# Values estimated by a neural network for materials that may not exist

According to ML-r²SCAN, Ni2Zn3Sn2 (C2/m) has a second-order elastic constant C33 of 156 GPa. At the ML-r2SCAN+U level, Ca2LaZrZnCrO8 (Amm2) shows a highest phonon frequency ω_max of 756 cm-1. At the ML-r2SCAN+rVV10 shifted to the HSE06 gap level, C12H12N2S2 (P2_1) shows a refractive index at a wavelength of 589 nm of 1.9. At the ML-r²SCAN level, Y2Rh4Ge3Ga (P-6m2) shows a width of the energy range where the principal components of Re ε differ in sign of 0.00 eV. According to ML-r2SCAN shifted to the HSE06 gap, SrNa2P2O7 (C2/c) has an E_onset (direct absorption, α = 10/μm) of 8.6 eV. According to ML-r²SCAN, Ti3Pt4Ga (Pm) has a second-order elastic constant C44 of 67 GPa. According to ML-DD-r2SCANH with spin-orbit coupling, TiGe2O6 (R3) has an excess of the smallest direct bandgap over the fundamental bandgap at the DD-r2SCANH level of 0.05 eV. According to ML-r2SCAN shifted to the HSE06 gap, RuO(SO4) (R3) has a refractive index at a wavelength of 589 nm of 3.3.